# Learned estimates of DFT results

| Formula | Symmetry | Case | Method | Remark | Result |
|---|---|---|---|---|---|
| La3SbSe6 | Cmc2_1 | - | ML-r2SCAN+rVV10 | - | me* 1.11 mₑ |
| Os3Ti gate electrode on HfSiO4 | - | - | ML-r²SCAN | a learned potential made the glass; this method failed a lab check | EWF 4.40 eV |
| film of cubic PtAl(100) on orthorhombic InGaN2(010) [wurtzite (10-10)] | - | - | ML-r2SCAN+rVV10 with HSE06 band edges | this method failed a lab check | electron barrier height 0.14 eV |
| olivine-type calcium thiosilicate | - | Ag at the Ca position (Ag_Ca), optimal growth conditions for forming the defect | ML-r2SCAN with HSE06 band edges | further charges may be stable | energy of defect formation with the Fermi level at the gap centre 0.06 eV |